Estimates for ideal, clean interfaces

## Pm-3m ScAl3(111) on a Fd-3m LaPt2(111) substrate
estimated r2SCAN+rVV10 results
ideal work of separation: 3.04 J/m²